formula	space group	theory	bulk modulus B [GPa]
BaCrAg₇Se₃O₃	P1	ML-DFT-r2SCAN	54
K₄Tl₆Hg₅S₁₀	P-1	ML-DFT-r2SCAN	18
Ni3Ge2Si	P21/c	ML-DFT-r2SCAN	160
Zr₉Nb₄Fe₂Sb₉	P6₃/mmc	ML-DFT-r2SCAN	127
V₄GaAlN₂	P-6m2	ML-DFT-PBEsol	197
SrLa₂O₃Te	R3m	ML-DFT-r2SCAN	78
La₂Ga₄Pt₅Au₅	Cmcm	ML-DFT-r2SCAN	136
K₂Ca₂ZnW₂O₁₀	P-31m	ML-DFT-r2SCAN	88